Estimated by a model fitted to DFT

We ran estimated r2SCAN+rVV10 on Pm-3m SrHg(100) on P21/c NdSe2(100) (remark: this method failed a lab check: work of separation) and found that its interfacial work of separation is 1.31 J m-2. We ran estimated r2SCAN+rVV10 on ZnSe<sub>2</sub>(110)/SrCuAs(10-10) and found that its interfacial work of separation is 1.39 J m-2. We ran estimated r2SCAN+rVV10 on Fm-3m ZrB12(110) on P-4m2 AlInAs2(100) [zincblende (110)] (remark: this method failed a lab check: work of separation) and found that its interfacial work of separation is 2 J m-2. When Nb<sub>3</sub>Se<sub>4</sub>(10-10)/TaAs(001) is calculated with estimated r2SCAN+rVV10, the interfacial work of separation is 2.05 J m-2. We ran estimated r2SCAN+rVV10 on NiAl(110)/CuAl<sub>2</sub>(101) and found that its interfacial work of separation is 2.97 J m-2. When Pt<sub>2</sub>Ge(10-10)/CaSO<sub>4</sub>(010) is calculated with estimated r2SCAN+rVV10 (remark: this method failed a lab check: work of separation), the interfacial work of separation is 0.38 J m-2. We ran estimated r2SCAN+rVV10 on CuZn(110) in contact with Ta-ended TaN(0001) (tungsten carbide type) (remark: this method has passed no lab check, and failed one on pairs that react) and found that its interfacial work of separation is 4.28 J m-2. When Sr<sub>2</sub>SnS<sub>4</sub>(100)/Sr<sub>3</sub>SiO(100) is calculated with estimated r2SCAN+rVV10, the interfacial work of separation is 1.52 J m-2. When TbN(100)/Ag<sub>2</sub>O(110) is calculated with estimated r2SCAN+rVV10, the interfacial work of separation is 2.21 J m-2. We ran estimated r2SCAN+rVV10 on P-3m1 CaI2(0001) on P63/mmc Li3As(0001) and found that its interfacial work of separation is 0.23 J m-2. When Fd-3m YNi2(110) on I23 Bi12GeO20(110) is calculated with estimated r2SCAN+rVV10 (remark: this method failed a lab check: work of separation), the interfacial work of separation is 3.39 J m-2. We ran estimated r2SCAN+rVV10 on KF(100)/BaTe<sub>3</sub>(001) and found that its interfacial work of separation is 0.19 J m-2. We ran estimated r2SCAN+rVV10 on Pnma SrNbO3(010) on Cmc21 Rb2Se3(010) (remark: this method failed a lab check: work of separation) and found that its interfacial work of separation is 1.12 J m-2. When ScSb(100)/Ti<sub>2</sub>O(01-11) is calculated with estimated r2SCAN+rVV10, the interfacial work of separation is 1.88 J m-2. When Na<sub>3</sub>Sb(10-10)/trigonal La<sub>2</sub>O<sub>3</sub>(0001) is calculated with estimated r2SCAN+rVV10, the interfacial work of separation is 0.47 J m-2. When ε-GaSe(0001)/AgTcO<sub>4</sub>(112) is calculated with estimated r2SCAN+rVV10, the interfacial work of separation is 0.27 J m-2. When LaRu<sub>2</sub>(111)/Nb<sub>4</sub>AlC<sub>3</sub>(0001) is calculated with estimated r2SCAN+rVV10, the interfacial work of separation is 2.99 J m-2. When R3m InSe(0001) on C2/m Lu2Si2O7(010) is calculated with estimated r2SCAN+rVV10, the interfacial work of separation is 0.44 J m-2. We ran estimated r2SCAN+rVV10 on Pm-3m TmTl(111) on Pm-3m MgAu(111) and found that its interfacial work of separation is 2.22 J m-2. We ran estimated r2SCAN+rVV10 on P63/mmc CrSb(10-10) on R-3m Cs2O(0001) (remark: this method failed a lab check: work of separation) and found that its interfacial work of separation is 0.47 J m-2. When NbAu<sub>2</sub>(10-10)/β-W(111) is calculated with estimated r2SCAN+rVV10, the interfacial work of separation is 5.98 J m-2. When Y<sub>3</sub>Ge<sub>5</sub>(001)/V<sub>3</sub>B<sub>2</sub>(100) is calculated with estimated r2SCAN+rVV10, the interfacial work of separation is 3.49 J m-2. When CaCO<sub>3</sub>(10-14)/ZnO(10-10) is calculated with estimated r2SCAN+rVV10, the interfacial work of separation is 1.31 J m-2. When SiTe<sub>2</sub>(0001)/bcc W(111) is calculated with estimated r2SCAN+rVV10, the interfacial work of separation is 2.8 J m-2. We ran estimated r2SCAN+rVV10 on tetragonal YSi<sub>2</sub>(103)/AgCu<sub>2</sub>PS<sub>4</sub>(110) (remark: this method failed a lab check: work of separation) and found that its interfacial work of separation is 0.81 J m-2. When Cu(001) in contact with orthorhombic perovskite-type CaTiO<sub>3</sub>(001) is calculated with estimated r2SCAN+rVV10 (remark: this method failed a lab check: a work of adhesion's change between two substrates), the interfacial work of separation is 0.97 J m-2. When Fe<sub>3</sub>Si(111)/Fe(110) is calculated with estimated r2SCAN+rVV10, the interfacial work of separation is 4.42 J m-2. We ran estimated r2SCAN+rVV10 on TbMg(110)/NbP(103) and found that its interfacial work of separation is 2.57 J m-2. When Li(110)/FeAl<sub>3</sub>Si<sub>2</sub>(110) is calculated with estimated r2SCAN+rVV10, the interfacial work of separation is 1.79 J m-2. When MnSb(10-10)/K<sub>2</sub>PdCl<sub>6</sub>(110) is calculated with estimated r2SCAN+rVV10 (remark: this method failed a lab check: work of separation), the interfacial work of separation is 1.13 J m-2. We ran estimated r2SCAN+rVV10 on P6/mmm YSi2(11-20) on P4/mbm YB4(100) and found that its interfacial work of separation is 2.93 J m-2. We ran estimated r2SCAN+rVV10 on HgIn(11-20)/SrHg(110) and found that its interfacial work of separation is 1.41 J m-2.